Estimated by a model fitted to DFT

Crystal  Theory  Remark  Work of separation [J/m²]
Fm-3m Cu (111)/Pbcn AlTaO4 (010) interface  ML-r2SCAN+rVV10  this method failed a lab check: work of separation  1
Fm-3m Cu (111)/R-3m KLaTe2 (0001) interface  ML-r2SCAN+rVV10  this method failed a lab check: work of separation  0.34